RbTbS₂ (R-3m, No. 166)
functional: ML-r2SCAN and r2SCAN+rVV10
ε(0): 11

Ce₇ZnPt₁₂Rh₃ (001) surface (P2/m, No. 10)
functional: ML-r²SCAN
NH₃ adsorption energy using the regularized-restored SCAN (r²SCAN) functional: -0.9 eV

CdNiPt₃O₈ (P1, No. 1)
functional: ML-r2SCAN and HSE06
ε(0): 10

Sn(100) deposited on ZnTiO₃(0001)
functional: ML-r2SCAN+rVV10 with HSE06 band edges
electron injection barrier: 1.8 eV

CaNi₂Zn₅ (103) surface (Immm, No. 71)
functional: ML-r²SCAN
γ_surf: 1.0 J/m2

amorphous Hf93B4Mg3 oxynitride with 42% N
functional: ML-r2SCAN+rVV10
remark: a learned potential made the glass
elastic modulus: 162 GPa

CdFe on amorphous SiO2
functional: ML-r²SCAN
remark: a learned potential made the glass; this method failed a lab check
eWF: 3.8 eV

a-GeO₂–Ga₂O₃ (96.4 mol% GeO₂, 3.6 mol% Ga₂O₃)
functional: ML-r2SCAN with HSE06's shift
remark: a learned potential made the glass; this method failed a lab check
estimated Tauc gap: 4.7 eV

Pd5Cu2 (C2/c), (110) surface
functional: ML-r²SCAN
γ_surf: 1.7 J/m2

La0.5Bi0.5YO3/PbSn0.5Ti0.5O3 on SrTiO3(001)
functional: an ML model of a dielectric-dependent hybrid + SOC
remark: this method failed a lab check
ΔEv (La₀.₅Bi₀.₅YO₃ relative to PbSn₀.₅Ti₀.₅O₃): 0.3 eV

Ca₂Sn (dicalcium stannide) (Fm-3m, No. 225)
functional: ML-r²SCAN
CBM effective mass: 0.5 m_e

crystalline Y₃HfN₄/Al₂O₃ stack
functional: ML-r²SCAN
remark: a learned potential made the glass
rigid work of separation: 2.0 J/m2